Estimated by a model fitted to DFT

According to surrogate r2SCAN+rVV10, Fm-3m ZrC(100) on Fd-3m LaRh2(100) has a work of separation of 2.6 J/m².
According to surrogate r2SCAN+rVV10, RuB₂(001) on top of PtCoO₂(01-12) has a work of separation of 2.5 J/m².
According to surrogate r2SCAN+rVV10, Sr₂NBr(10-11) on top of SnSb₂Te₄(0001) has a work of separation of 0.4 J/m².
According to surrogate r2SCAN+rVV10, AlP(100) on top of Sb₂S₃(100) has a work of separation of 0.6 J/m².
At the surrogate r2SCAN+rVV10 level, Ta₂Se(001) on top of BAs(100) (remark: this method failed a lab check: work of separation) shows a work of separation of 0.3 J/m².
According to surrogate r2SCAN+rVV10, MnPt(101) on top of KCl(100) (remark: this method failed a lab check: work of separation) has a work of separation of 0.5 J/m².
At the surrogate r2SCAN+rVV10 level, Pnma Fe3C(110) on Fm-3m Ag(100) shows a work of separation of 2.3 J/m².
At the surrogate r2SCAN+rVV10 level, PrMg(111) on top of Mg₂PN₃(100) (remark: this method failed a lab check: work of separation) shows a work of separation of 1.6 J/m².
According to surrogate r2SCAN+rVV10, R-3c Ni3C(01-12) on Pm-3m YAg(111) has a work of separation of 3.9 J/m².
At the surrogate r2SCAN+rVV10 level, SrAgP(10-10) on top of SrS(100) shows a work of separation of 0.7 J/m².
At the surrogate r2SCAN+rVV10 level, ZnIn₂Te₄(100) on top of Ba₂PbO₄(001) shows a work of separation of 0.4 J/m².
At the surrogate r2SCAN+rVV10 level, Pd₃Sn(100) on top of Dy(10-10) shows a work of separation of 3.9 J/m².